Estimates for ideal, clean interfaces

interface between Ta(110) and spinel-type MgGa2O4(001) / surrogate r2SCAN+rVV10 (remark: this method failed a lab check: a work of adhesion's change between two substrates) / interfacial work of separation: 1.78 J/m²
trigonal CaCd2As2(10-11) grown on hexagonal SrAgP(10-10) / surrogate r2SCAN+rVV10 / interfacial work of separation: 0.82 J/m²
tetragonal Sn(110) grown on cubic Laves phase HfMo2(110) / surrogate r2SCAN+rVV10 / interfacial work of separation: 3.27 J/m²
rhombohedral UO2F2(0001) grown on SiO2(001) (P4_12_12) / surrogate r2SCAN+rVV10 / interfacial work of separation: 1.17 J/m²
hexagonal CuS(0001) grown on hexagonal BaAg5(0001) / surrogate r2SCAN+rVV10 / interfacial work of separation: 1.76 J/m²
cubic YSb(100) grown on NaTl-type LiGa(111) / surrogate r2SCAN+rVV10 / interfacial work of separation: 0.74 J/m²
cubic VN(100) grown on sodalite-type Ca4Al6O13(100) / surrogate r2SCAN+rVV10 (remark: this method failed a lab check: work of separation) / interfacial work of separation: 0.91 J/m²
P4/mmm K2PtCl4(111) on P4/mmm K2PdCl4(111) / surrogate r2SCAN+rVV10 / interfacial work of separation: 0.5 J/m²
fcc Pt(100) grown on tetragonal Nb5Se4(100) / surrogate r2SCAN+rVV10 / interfacial work of separation: 2.41 J/m²
α-Al(100) grown on hcp Er(0001) / surrogate r2SCAN+rVV10 / interfacial work of separation: 2.73 J/m²
monoclinic NbAs2(001) grown on cubic CaF2(110) / surrogate r2SCAN+rVV10 (remark: this method failed a lab check: work of separation) / interfacial work of separation: 0.94 J/m²
hexagonal Zr5Si3(10-10) grown on monoclinic Sr2B2O5(001) / surrogate r2SCAN+rVV10 (remark: this method failed a lab check: work of separation) / interfacial work of separation: 1.63 J/m²